Compound & Functional & Remark & Result \\
\hline
I41/amd TbPO4(110) on I41/a BaMoO4(001) & ML-r2SCAN+rVV10 with HSE06 band edges & 4f levels left out & barrier height for holes going from TbPO$_{4}$ to BaMoO$_{4}$ 0.07 eV \\
C2/m MgV2O6(001) on Fm-3m K2PtCl6(110) & ML-r2SCAN+rVV10 with HSE06 band edges & - & barrier height for holes going from MgV$_{2}$O$_{6}$ to K$_{2}$PtCl$_{6}$ 0.12 eV \\
Fm-3m K$_{2}$Pt(111)/C2/m AlNbO$_{4}$(001) interface & ML-r2SCAN+rVV10 with HSE06 band edges & - & barrier height for holes going from K$_{2}$Pt to AlNbO$_{4}$ 4.17 eV \\
F-43m ZnTe(110) on I4/mmm Sm2O2Te(101) & ML-r2SCAN+rVV10 with HSE06 band edges & 4f levels left out & barrier height for holes going from ZnTe to Sm$_{2}$O$_{2}$Te -0.72 eV \\
Ibam Ba$_{2}$ZnAs$_{2}$(010)/Cc Ga$_{2}$Se$_{3}$(010) interface, fit 2 & ML-r2SCAN+rVV10 with HSE06 band edges & - & barrier height for holes going from Ba$_{2}$ZnAs$_{2}$ to Ga$_{2}$Se$_{3}$ 0.97 eV \\
R-3m TlBiTe2(0001) on P63/mmc MoS2(0001) & ML-r2SCAN+rVV10 with HSE06 band edges & - & barrier height for holes going from TlBiTe$_{2}$ to MoS$_{2}$ 1.11 eV \\
R-3m RbTbSe$_{2}$(10-11)/Pna2$_{1}$ ZnGeN$_{2}$(010) interface & ML-r2SCAN+rVV10 with HSE06 band edges & 4f levels left out & barrier height for holes going from RbTbSe$_{2}$ to ZnGeN$_{2}$ 0.90 eV \\
Fm-3m LiF(100) on Fd-3m MgAl2O4(111) & ML-r2SCAN+rVV10 with HSE06 band edges & - & barrier height for holes going from LiF to MgAl$_{2}$O$_{4}$ -3.69 eV \\
R-3m BaSiF$_{6}$(10-10)/P6$_{3}$/mmc MoSe$_{2}$(0001) interface & ML-r2SCAN+rVV10 with HSE06 band edges & - & barrier height for holes going from BaSiF$_{6}$ to MoSe$_{2}$ -5.15 eV \\
F-43m DyNiSb(110)/Imma MgB$_{7}$(011) interface & ML-r2SCAN+rVV10 with HSE06 band edges & 4f levels left out & barrier height for holes going from DyNiSb to MgB$_{7}$ 0.73 eV \\
P6$_{3}$mc BeO(10-10)/Pnma BaCO$_{3}$(100) interface & ML-r2SCAN+rVV10 with HSE06 band edges & - & barrier height for holes going from BeO to BaCO$_{3}$ -0.56 eV \\
P3$_{2}$21 SiO$_{2}$(10-10)/Pnma GdGaO$_{3}$(001) interface, fit 2 & ML-r2SCAN+rVV10 with HSE06 band edges & 4f levels left out & barrier height for holes going from SiO$_{2}$ to GdGaO$_{3}$ -1.24 eV \\
P-4m2 Ga2AsP(100) [zincblende (110)] on Pnma GdGaO3(001) & ML-r2SCAN+rVV10 with HSE06 band edges & 4f levels left out & barrier height for holes going from Ga$_{2}$AsP to GdGaO$_{3}$ 3.25 eV \\
P63/mmc WS2(0001) on Pnma CsPbBr3(010) & ML-r2SCAN+rVV10 with HSE06 band edges & - & barrier height for holes going from WS$_{2}$ to CsPbBr$_{3}$ 0.12 eV \\
I4/mmm K$_{2}$MgH$_{4}$(001)/F-43m CdSe(110) interface & ML-r2SCAN+rVV10 with HSE06 band edges & - & barrier height for holes going from K$_{2}$MgH$_{4}$ to CdSe -0.49 eV \\
F-43m YNiSb(110)/Fddd Ag$_{2}$SO$_{4}$(011) interface & ML-r2SCAN+rVV10 with HSE06 band edges & - & barrier height for holes going from YNiSb to Ag$_{2}$SO$_{4}$ 2.59 eV \\